These calculated values have been blurred a little, so none is exact.

For Mo migration by the interstitial mechanism in AlAs (F-43m, zinc-blende, charge 0) (remark: At the highest saddle the closed shell isn't the lowest electronic state; If the spin changes on the way, to 4 unpaired electrons, the barrier in r2SCAN could be as low as 2.25 eV; If the spin changes on the way, to 4 unpaired electrons, the barrier in HSE06 could be as low as 2.22 eV; If the spin changes on the way, to 2 unpaired electrons, the barrier in r2SCAN in the smaller cell could be as low as 2.72 eV), the approximate HSE06 migration barrier (in all three dimensions) is 2.88 eV.
System: Ca migration by the interstitial mechanism in Ge (Fd-3m, diamond-cubic, charge +2); functional: approximate r²SCAN; migration barrier (in all three dimensions): about 1.41 eV.
Our approximate r²SCAN estimate of the migration barrier (in all three dimensions) for interstitial Ga diffusion in 3C-carborundum (+3 charge state) is 2.7 eV.
Within approximate r²SCAN, the migration barrier (along [1 0 1]) for Sn migration by the interstitial mechanism in HfO2 (P21/c, monoclinic, charge 0) comes to about 2.40 eV.
The migration barrier (within the (0 0 1) plane) that approximate HSE06 assigns to diffusion of the Cl_O-v_O complex in hexagonal lanthanum sesquioxide (+3 charge state) (remark: The guest and the vacancy have formal charges of one sign, so they may repel, and be kept together only by the definition; In r2SCAN a form with the empty site further from the guest, or the host further rearranged, lies up to 0.2 eV below the lowest compact form) is 1.19 eV.
Within the approximate HSE06 approximation, the migration barrier (within the (0 0 1) plane) for interstitial Ca diffusion in wurtzite gallium mononitride (+2 charge state) takes the value 1.27 eV.
